Learned estimates of DFT results for real and hypothetical materials.

amorphous Sn56Ni18Zr15Ga11 oxide
functional: ML-r²SCAN+rVV10
remark: a learned potential made the glass
formation energy: -2.1 eV/atom

Ag3BS3 (No. 11)
functional: ML-r²SCAN
bulk modulus: 37 GPa

InxAl1−xP (x = 0.625)/In0.6875Al0.25Ga0.0625As0.4375P0.5625 heterojunction (substrate: GaAs(110))
functional: ML-HSE06 + spin-orbit coupling
remark: this method failed a lab check
hole barrier from the first layer into the second: -0.4 eV

Tl impurity in Ag at T = 700 K
functional: ML-r²SCAN
free energy of segregation to grain boundaries: -0.2 eV

CaHf3In6Ru2 (P2/m)
functional: ML-GGA-PBEsol
shear modulus: 44 GPa

SrTiO3(110) [Pm-3m] covered by CaMoO4(001) [I4_1/a], coincidence cell 2
functional: ML-r²SCAN+rVV10 with HSE06 band edges
valence offset (film less substrate): -1.3 eV

TiTa2W3(001) (No. 71)
functional: ML-r²SCAN
work function: 4.8 eV

C9H7BrCuGe3O2(103) (No. 2), from the bulk band edges
functional: ML-HSE06
ionization potential: 6.0 eV

TiN(100) [Fm-3m]/Bi4Si3O12(110) [I-43d] interface
functional: ML-r²SCAN+rVV10
remark: this method failed a lab check
work of separation: 1.2 J/m²

K16Mo7O29 (No. 6)
functional: ML-r²SCAN+rVV10
shear modulus: 12 GPa

BaCO2Te(110) (No. 99)
functional: ML-r²SCAN
ionization potential: 4.8 eV

As8Se9S3 (No. 2), interchange of one S atom and one Se atom, charge: 0
functional: ML-r²SCAN+rVV10
energy to exchange two nearby atoms: 0.0 eV

amorphous Zr72Hf28 oxynitride with 20% N
functional: ML-r²SCAN+rVV10
remark: a learned potential made the glass
density: 6.7 g/cm³

Ca3SiO(001) [Pnma]/Al4C3(0001) [R-3m] interface
functional: ML-r²SCAN+rVV10
remark: this method failed a lab check
work of separation: 0.8 J/m²

Ti2Ge3Si (No. 20)
functional: ML-r²SCAN
resistivity at 300 K: 14 μΩ cm

BaSiF6(11-20) [R-3m] covered by SrY2O4(001) [Pnma]
functional: ML-r²SCAN+rVV10 with HSE06 band edges
valence offset (film less substrate): 3.8 eV

MgAl3SiP5 (No. 4), Mg_{Al}
functional: ML-HSE06
remark: further charges may be stable
transition level above valence band (+1/0): 0.1 eV

MgB2O4 (magnesium metaborate) (No. 60)
functional: ML-r²SCANh
static permittivity: 6.3

TiNiSn(110) [F-43m]/BaI2(100) [Pnma] interface
functional: ML-r²SCAN+rVV10
remark: this method failed a lab check
work of separation: 0.8 J/m²

Nb3Ta on amorphous Al2O3 with 4.5 O/nm² between them
functional: ML-r²SCAN
remark: a learned potential made the glass; this method failed a lab check
effective work function: 4.1 eV

AgCd2TlS4 (No. 121), Vac_{S}, in the growth limit that most favours this defect
functional: ML-r²SCAN+rVV10 with HSE06 band edges
remark: further charges may be stable
formation energy with Fermi level in mid gap: 1.5 eV

TiN(001) on HfO2(100) (polar orthorhombic hafnia structure)
functional: ML-r²SCAN+rVV10 with HSE06 band edges
electron barrier: 1.6 eV

InAs1−xSbx (x = 0.125)/In0.3125Al0.5625Ga0.125Sb heterojunction (substrate: InAs(001))
functional: ML-HSE06 + spin-orbit coupling
remark: this method failed a lab check
hole barrier from the first layer into the second: -0.4 eV

amorphous (SrO)0.47(MgO)0.27(SiO2)0.26
functional: ML-r²SCAN
remark: a learned potential made the glass
formation energy: -3.1 eV/atom

LiBNiO3 (No. 20)
functional: ML-r²SCAN
electronic permittivity by r2SCAN: 3.5

monolayer GaS on Bi(01-12)
functional: ML-r²SCAN+rVV10
unrelaxed work of separation: 0.3 J/m²

Sc5Ni (Cmmm)
functional: ML-r²SCAN
shear modulus: 33 GPa

CsRbSr2I3Br3 (No. 14)
functional: ML-r²SCAN+rVV10
hole mass: 5 m_e

Fe44Ta24Y14B18 glass
functional: ML-r²SCAN
remark: a learned potential made the glass
density: 9.2 g/cm³

NiFeHf3W17S39 (P1)
functional: ML-r²SCAN
predicted band gap: 0.2 eV

Tl3BTe3 (No. 14)
functional: ML-r²SCAN+rVV10
predicted band gap: 1.0 eV

CuTe(001) [Pmmn]/Ag2BaSnS4(100) [I222] stack
functional: ML-r²SCAN+rVV10 with HSE06 band edges
remark: this method failed a lab check
electron barrier: 0.8 eV